Task: estimate the ML model of the study of adsorption in HSE06+D4 (starting from r2SCAN+rVV10's structures) result for the (100) face of monoclinic Sr3LaWN5 (P21/c).
Answer: energy of adsorption of CO from the D4-corrected HSE06 hybrid functional -1.39 eV

Q: What does ML-r2SCAN meta-GGA give for the (110) surface of TiGe2 (I4/mcm)?
A: The H2O adsorption energy (r2SCAN) is -0.67 eV.

Task: estimate the ML-RPBE result for the (111) face of orthorhombic SrNi2Si2 (Fddd).
Answer: ΔE_H (RPBE) -0.38 eV

Task: estimate the ML-RPBE result for the (114) face of orthorhombic Tm3Pd4Si4 (Immm).
Answer: ΔE_O (RPBE) -1.72 eV

Task: estimate the ML model of the study of adsorption in HSE06+D4 (starting from r2SCAN's structures) result for the (21-31) face of hexagonal Co3Si8Pd9Rh4 (P-62m).
Answer: ΔE_N* (HSE06+D4) -0.17 eV

Q: What does ML-r2SCAN meta-GGA give for the (104) face of tetragonal K2Zn10SeS (P4/mmm)?
A: The r²SCAN ΔE_ads(S) is -1.27 eV.

Q: What does ML-r2SCAN meta-GGA give for the (21-30) face of hexagonal Ba3Au2Ge3 (P-62m)?
A: The r²SCAN ΔE_ads(H) is -0.28 eV.

Task: estimate the ML model of the study of adsorption in HSE06+D4 (starting from r2SCAN's structures) result for the (10-11) face of hexagonal HfCe2 (P6/mmm).
Answer: energy of adsorption of CO from the D4-corrected HSE06 hybrid functional -3.20 eV